Predictions of a model fitted to DFT

crystal  space group  case  functional  remark  result
Cr5Si  Cmmm, No. 65  neutral V_Si center, Si-rich  ML-r²SCAN  -  ΔE_f 3.4 eV
CoAl(110)/AlPO4(10−12)  -  -  ML-r2SCAN+rVV10 with HSE06 band edges  -  φ_Bn 2.9 eV
Fm-3m InTe(111) on Pnma Cr3C(010)  -  -  ML-r2SCAN+rVV10  this method failed a lab check  work of separation per unit area 3.0 J m-2
BaMoO4  P21/c  -  ML-r²SCAN  -  electronic dielectric permittivity ε_el (r2SCAN meta-GGA) 3.3
I4/mmm Y2BiO2(103) on Fm-3m GeTe(111)  -  -  ML-r2SCAN+rVV10 with HSE06 band edges  this method failed a lab check  φ_Bn 0.3 eV
Hf3Zn4Co4Sn2C4  R3, No. 146  -  ML-r²SCAN  -  shear modulus of elasticity 75 GPa
a-Ta0.47Al0.34Hf0.19O2.065  -  -  ML-r²SCAN  a learned potential made the glass  ε_s 14
WCoNi2  I4/mmm, No. 139  -  ML-r²SCAN  -  electron-phonon resistivity at 300 K 15 μΩ-cm
Sn(110)/Zn2SnO4(010) [spinel (110)] interface  -  -  ML-r2SCAN+rVV10  this method failed a lab check  work of separation per unit area 1.7 J m-2
a-Hf0.73Ti0.18Sc0.09O1.955  -  -  ML-r2SCAN with HSE06's shift  a learned potential made the glass; this method failed a lab check  estimated band gap energy by the Tauc method 4.4 eV
Sr12Be7Cd7H52  Immm, No. 71  temp. 300 K  ML-r²SCAN  -  isotopically pure lattice thermal conductivity 1.8 W m⁻¹ K⁻¹
V9W5Se24  Pmm2, No. 25  -  ML-r²SCAN  -  bulk modulus B 64 GPa
InGaAs2 with an a-In2Si2O7 overlayer  -  -  ML-r2SCAN with hybrid band edges  a learned potential made the glass; this method failed a lab check  conduction-band offset ΔE_c (In2Si2O7 minus InGaAs2) 1.2 eV
Hg2Si9S20  I-42m, No. 121  -  ML-HSE06  -  estimated band gap E_g 3.3 eV
InAsP (P fraction 0.375)/GaSb heterojunction, coherently strained to (001)-oriented GaSb  -  -  ML-HSE06 with spin–orbit coupling  this method failed a lab check  barrier height for holes going from InAs0.625P0.375 to GaSb -0.6 eV
Pd3Te2(010)/Cu2ZnSiTe4(001) interface, fit 2  -  -  ML-r2SCAN+rVV10  this method failed a lab check  work of separation per unit area 1.1 J m-2
TiSb2 on GaN(0001)  -  -  ML-r2SCAN with HSE06 band edges  this method failed a lab check  φ_Bn 0.5 eV
double-layer Mn2NiSe4  -  -  ML-r2SCAN+rVV10  this method failed a lab check  separation energy per unit area 0.47 J m-2
Ba3P6O6N8  P-3, No. 147  C_O center  ML-HSE06  further charges may be stable  (1+/0) level relative to the valence band maximum 1.4 eV
Ba4YZrBO10  R-3, No. 148  -  ML-r²SCAN  -  E_f -3.1 eV per atom
Na(110) on MoO2(010) (tugarinovite structure)  -  -  ML-r2SCAN+rVV10  this method failed a lab check  interface separation energy 1.5 J m-2
oxygen  Fd-3m, No. 227  V_O center  ML-HSE06  further charges may be stable  (0/1−) level relative to the valence band maximum 3.7 eV
Cs15Sr8Y3Hf4Mg2S30  C2/m, No. 12  -  ML-r²SCAN  -  ε(0) 13
BeF2(10-11)/GaAs(110) heterointerface  -  -  ML-r2SCAN+rVV10 with HSE06 band edges  -  barrier height for holes going from BeF2 to GaAs -6.9 eV